The numbers that follow are not calculations or measurements: all are machine-learned estimates of what the specified method would give. Some random noise has been added.

The ML-predicted HSE06 number for the interstitial trapping energy (energy before capture minus energy after, neutral charge states throughout) of Ge containing an extra Nb atom between lattice sites attached to a single Ga4V defect is 2.54 eV.
For reference, the ML-predicted HSE06 neutral-pair binding energy (positive when the pair is more stable than its separate neutral parts) for the Al-on-Si substitution directly beside one Be atom in place of a host Ge atom in SiGe (F-43m) is 0.0 eV.
ML-predicted HSE06 puts the sequential binding energy (energy with which the preformed neutral cluster holds one further neutral interstitial) for Ge (Fd-3m) containing the Al_i defect attached to the vacancy-dopant cluster InV at 4.32 eV.
If you need the attachment energy (one extra neutral interstitial joining a neutral cluster, positive if bound) for the defect in germanium made by adding the Na_i defect to the vacancy-dopant cluster NV, ML-predicted HSE06 gives 2.9 eV.
Density functional theory with ML-predicted HSE06 puts the binding energy (drop in energy from two distant neutral defects to one neutral pair) for the Ti_Ge substitutional defect and a single Hf interstitial on neighbouring sites in Ge (Fd-3m) at about 1.4 eV.
For As substituting for Ge and the Re-on-Ge substitution side by side in germanium, the pair binding energy (energy of the isolated neutral defects minus that of the neutral pair) expected from ML-predicted HSE06 is about 1.28 eV.
Our ML-predicted HSE06 estimate of the total binding energy (neutral cluster relative to all its separate neutral parts, positive if bound) for a dopant-vacancy complex of composition AlSb3V in Si is about 6.0 eV.
Property: pair binding energy (neutral charge states, negative if unbound); system: Ru on the Si sublattice adjacent to the Hf interstitial in SiGe, ordered as zinc blende (the real alloy is random); ML-predicted HSE06 value: 1.6 eV.
Q: What is the ML-predicted HSE06 stepwise interstitial binding energy for a single SeV defect in Ge (Fd-3m) after capturing interstitial Co (remark: all defects neutral)? A: 3.3 eV.
